These calculated values have been blurred a little, so none is exact.

The approximate HSE result for the binding energy of the complex (neutral pair from neutral constituents, > 0 is attractive) of a C atom occupying a Ga lattice site adjacent to a P atom occupying a N lattice site in wurtzite GaN (P6_3mc) (remark: C_Ga–P_N(+1) can rearrange into a lower defect; C_Ga–P_N can rearrange into a lower defect) is about 1.8 eV.
The value we adopt for the approximate r²SCAN (VASP, relaxed, spin orbit: False) electron SBH shift of the In-doped a-Ti0.50Si0.50/Si contact (sample 9, dopant on Si site 2 in plane 3, with 4 Si neighbors) is about 0.3 eV.
In the approximate r²SCAN description of Na_i diffusion in ZnS (F-43m, zinc-blende, 1+ charge state), the 3D migration barrier is 1.62 eV.
The solute energy within In0.5Ga0.5As referenced to that within InP that approximate HSE assigns to Sn in place of Ga or In at the interface of In0.5Ga0.5As on InP(001) (1.43×10¹⁴ per cm²) is about -0.23 eV.
For a system consisting of the tin dioxide (100) [P4_2/mnm]/ZrGeTe4(010) [Cmc2_1] interface, the approximate r²SCAN+rVV10 with HSE06 band edges VBM of SnO2 relative to ZrGeTe4 is about -2.9 eV.
We consider a largely disordered AlMg gate electrode on a-ZrO2, interfacial oxygen 4.5 nm⁻² (remark: a learned potential made the glass), for which the approximate r²SCAN work per unit area to separate the interface without relaxation is 3.14 J/m².
For a vacancy of Si next to interstitial H in 4H-SiC (P63mc) (remark: v_Si–H_i can rearrange into a lower defect; v_Si can rearrange into a lower defect), approximate HSE gives the binding energy of the complex (neutral pair from neutral constituents, > 0 is attractive) as 4.8 eV.
Entry for Ru alloyed with Re (T = 800 K): approximate r²SCAN grain boundary segregation energy for the lowest-energy site = 0.01 eV.
Evaluating the binding energy of the complex (neutral pair from neutral constituents, > 0 is attractive) for a Mg atom occupying a Zn lattice site adjacent to a S atom occupying an O lattice site in wurtzite ZnO (P6_3mc) with approximate HSE gives about 0.1 eV.
Approximate HSE predicts the interfacial segregation energy (Ge bulk reference) for Al in place of Ge at the interface of GaAs on Ge(001) (1.55×10¹⁴ per cm²) to be -0.7 eV.
For a Cl atom occupying an O lattice site adjacent to a Hf atom occupying a Zr lattice site in monoclinic ZrO2, we find the approximate PBE0 trap level E_t − E_v (1+/0) to be about 5.90 eV.
Here the energy of the lowest-lying structure found with net charge -2 and pair distance 3.08 Å, referenced to the closest pair for a S atom occupying a N lattice site adjacent to an Al monovacancy in wurtzite AlN (remark: S_N–v_Al can rearrange into a lower defect) is given by approximate r²SCAN as about 1.82 eV.
Using approximate r²SCAN, we find that the trap level E_t − E_v (1+/0) for a Li atom occupying a Ga lattice site in α-GaN is -0.5 eV.
The binding energy of the complex (neutral pair from neutral constituents, > 0 is attractive) obtained with approximate HSE for a F atom occupying an O lattice site adjacent to a Sr atom occupying a La lattice site in hexagonal La2O3 (remark: a level of F_O(0) may be missing) is 4.20 eV.
For the highest TS energy among impurity hops of S migration by the vacancy mechanism in InGaAs2 (P-4m2, ordered zinc-blende, on As's site, paired with a vacancy of As, charge +2) (remark: The search reached its limit of time before it had tried every likely hop, so a lower path is likelier than usual; The guest and the vacancy have formal charges of one sign, so they may repel, and be kept together only by the definition), approximate r²SCAN yields 2.36 eV.
